compound	symmetry	theory	remark	predicted band gap [eV]
TiAl2O4	Imma	ML-HSE	-	1.32
La12SnPSe3S7	R-3m	ML-HSE	-	0.00
BaFe2Sb4O14	C2/m	ML-HSE	-	3.66
TaW3O12(NO2)	P1	ML-HSE	-	2.79
RaCrF6	C2/m	ML-HSE	-	3.05
TlGa7Si10Hg2Ge8As12	Imm2	ML-HSE	-	0.70
BaPd2AsP	I4/mmm	ML-HSE	-	0.00
BaB4N5H	P21/c	ML-HSE	-	4.12
WBrI3	P-4m2	ML-HSE	-	0.80
Ag5ScSe4	C2/m	ML-HSE	-	0.43
Li6ScAs2O9F	R3c	ML-HSE	-	6.28
Y3FePd15Rh2S7	C2/m	ML-HSE	-	0.00
Na3LiAg4N8O24	Cm	ML-HSE	-	3.85
Rb8Tc7SnH7Br44Cl	Pmm2	ML-HSE	-	1.54
NiHoO4	P4/nmm	ML-HSE	4f levels left out	0.22
Ba3ZnSnO6	R-3c	ML-HSE	-	4.34
LaLuO3	R3c	ML-DD-r²SCANH with spin-orbit coupling	-	6.94
Ba4Gd3Zr5O15	Pm	ML-HSE	-	0.32
Ga36AsN35	Pm	ML-HSE	-	2.45
YCuS2	P3m1	ML-HSE	-	2.36
LuScFe8B2	P6/mmm	ML-HSE	-	0.00
CsCd3Ag4Hg3Te10	P-1	ML-HSE	-	0.00
Li2Pb2Se3	C2/m	ML-HSE	-	1.47
CaSn2P2	P6_3/mmc	ML-HSE	-	0.65
Ca23InPaW7O48	P-1	ML-HSE	-	4.30
ScIn(TlO4)2	C2/m	ML-HSE	-	1.79
Ta3SnB2	P6_3/mmc	ML-HSE	-	0.00
P34H32N4O8Zn2	P-1	ML-HSE	-	2.49
PdAlCrO6	P42nm	ML-HSE	-	1.08
Ni2MoO6	Pbcn	ML-HSE	-	1.53
WMo3Te6Se2	P3m1	ML-G0W0 with spin-orbit coupling	-	0.62
RbAuLi2F	I4/mmm	ML-HSE	-	0.00